Estimates for ideal, clean interfaces

{"formula": "P63/mcm Zr5Ge3(10-10) on Pnnm Pd2B(010)", "xc": "ML-predicted r2SCAN+rVV10", "work per unit area to separate the interface into two free surfaces [J m⁻²]": 4.07}
{"formula": "B2 HoRh(111)/TiSi2(001) (Fddd)", "xc": "ML-predicted r2SCAN+rVV10", "work per unit area to separate the interface into two free surfaces [J m⁻²]": 3.8}